Machine-learning estimates for possibly hypothetical materials (not simulated directly):

With ML-r²SCAN shifted to the HSE06 gap, we obtain for monoclinic ZrY₂PbO₆ (C2) a 589 nm birefringence of 0.05. With ML-r²SCAN+rVV10 shifted to the HSE06 gap, we obtain for Ca3OBr6 (C2221) a 589 nm birefringence of 0.07. Calculations on SrGa2Te4 (P21/c) with ML-r²SCAN+rVV10 shifted to the HSE06 gap yield a 589 nm birefringence of 0.3. With ML-r²SCAN shifted to the HSE06 gap, we obtain for tetragonal InZn₂AgS₄ (I4̄2m) a 589 nm birefringence of 0.03. With ML-r²SCAN+rVV10 shifted to the HSE06 gap, we obtain for monoclinic C₆H₁₆Cl₂GeAs₂ (C2/c) a 589 nm birefringence of 0.12. Calculations on monoclinic InNaAgF₅ (C2/c) with ML-r²SCAN shifted to the HSE06 gap yield a 589 nm birefringence of 0.017. With ML-r²SCAN+rVV10 shifted to the HSE06 gap, we obtain for RbMnH2 (P-4n2) a 589 nm birefringence of 0.20. Calculations on C17H16PbO2Be2 (P21) with ML-r²SCAN+rVV10 shifted to the HSE06 gap yield a 589 nm birefringence of 0.17. Calculations on Na6HfO5 (I4mm) with ML-r²SCAN shifted to the HSE06 gap yield a 589 nm birefringence of 0.011. Calculations on triclinic C₁₀H₃₂CuAs₂O₁₄P₄ (P1̄) with ML-r²SCAN+rVV10 shifted to the HSE06 gap yield a 589 nm birefringence of 0.04. With ML-r²SCAN+rVV10 shifted to the HSE06 gap, we obtain for monoclinic C₁₀Li₁₀N₆O (C2/c) a 589 nm birefringence of 0.4. With ML-r²SCAN shifted to the HSE06 gap, we obtain for orthorhombic RhLaO₃ (Cmcm) a 589 nm birefringence of 0.24. Calculations on K2(H6TeO6)(SO4) (P212121) with ML-r²SCAN shifted to the HSE06 gap yield a 589 nm birefringence of 0.023. With ML-r²SCAN+rVV10 shifted to the HSE06 gap, we obtain for Rb4HgBr6 (P4/mnc) a 589 nm birefringence of 0.04. With ML-r²SCAN shifted to the HSE06 gap, we obtain for monoclinic Pb₂PtPdCa₂O₆ (C2/m) a 589 nm birefringence of 0.3. Calculations on orthorhombic HgBiCsTe₃ (Cmcm) with ML-r²SCAN+rVV10 shifted to the HSE06 gap yield a 589 nm birefringence of 1.0.